Estimated by a model fitted to DFT

P4/mmm TiAlN2(001) [rock salt (100)] on R-3m GaGeTe(0001) was studied in ML-predicted r2SCAN+rVV10 (remark: this method failed a lab check: work of separation), where its work of separation (WoS) equals 0.77 J/m².
NbGa3(101) [I4/mmm] grown on PrCd(100) [Pm-3m] was studied in ML-predicted r2SCAN+rVV10, where its work of separation (WoS) equals 2.82 J/m².
Within ML-predicted r2SCAN+rVV10, Pd3Sn(110) [Pm-3m] grown on Rh(110) [Fm-3m] is found to have a work of separation (WoS) of 3.45 J/m².
Within ML-predicted r2SCAN+rVV10, Pnma Sr2Si(001) on R-3c AlF3(10-11) is found to have a work of separation (WoS) of 1.38 J/m².
Within ML-predicted r2SCAN+rVV10, FeNi(101) [P4/mmm] grown on Ir3Ge7(110) [Im-3m] is found to have a work of separation (WoS) of 3.16 J/m².
Li(110)/WO2(111) (tugarinovite structure) was studied in ML-predicted r2SCAN+rVV10 (remark: this method has passed no lab check, and failed one on pairs that react), where its interfacial cleavage energy equals 1.9 J/m².
Fe3Al2Si4(010) [Cmcm] grown on Al2TiO5(010) [Cmcm] was studied in ML-predicted r2SCAN+rVV10 (remark: this method failed a lab check: work of separation), where its work of separation (WoS) equals 1.94 J/m².
ZrO2(001) [P4_2/nmc] grown on Ca2Al2O5(110) [Ima2] was studied in ML-predicted r2SCAN+rVV10, where its work of separation (WoS) equals 1.51 J/m².